Estimates, from a fitted model

Columns: ML-estimated band gap [eV]; ML-estimated Debye θ [kelvin]; ML-estimated bulk modulus [GPa]
R3c Ti2AgBiO6 = 2.81 372 127
InTbBa2Te5 = 1.34 170 32.4
Pb3S0.4O3.6 (Pbam, #55) = 2.44 169 30.0
Sr3In2P2.8V1.2O16 = 3.03 422 85
In0.45Ga0.55Sb = 0.38 233 52
Cr1.6Fe0.4P4O13 = 3.09 536 57
CsSmTe2 = 2.24 160 27.7
Ga2CrAl6P9 = 1.79 441 82
DySCl = 3.53 227 42.4
Ga0.25Al0.75CuSe2 = 2.30 272 73
CsMo3O8Y (R-3, #148) = 1.16 408 117
K4Cu3Bi9S17 = 0.73 210 39.5
RbTiWO6 = 3.14 375 91
Sr2ScSb0.9P0.1O6 = 3.89 531 161
Lu0.53O4Pr0.47V = 3.43 390 124
CdAgPS4 = 2.71 228 38.7